1. HgSn7Nb8O28 (space group #5): ML-r2SCANh estimated band-gap energy 2.45 eV
2. CuAu(101) on B-ended ReB2(0001) (rhenium diboride structure): ML-r2SCAN+rVV10 (remark: this method failed a lab check) work of interfacial separation per unit area 2.07 J/m^2
3. K2HgO2 (001)/FeAs2 (001) stack: ML-r2SCAN+rVV10 with HSE06 band edges valence-band edge of K2HgO2 above that of FeAs2 -1.27 eV
4. C8H14N2O5 (space group #9), (010) surface plane: ML-r2SCAN+rVV10 surface energy per unit area 0.25 J/m^2
5. non-crystalline Zr21C8N32H39 (at.%, 2.335 g/cm3): ML-r2SCAN (remark: a learned potential made the glass) static relative permittivity 14.9
6. film of SrPd5 (10-10) on Si3Ge (112) [diamond structure (110)]: ML-r2SCAN+rVV10 with HSE06 band edges (remark: this method failed a lab check) n-type Schottky barrier height 0.54 eV
7. crystalline MoScN2 in contact with a-ZrO2: ML-r2SCAN (remark: a learned potential made the glass) unrelaxed work of adhesion 2.20 J/m^2
8. Li3FeCuH6 (space group #166): ML-r2SCAN effective mass (holes) 5.1 mₑ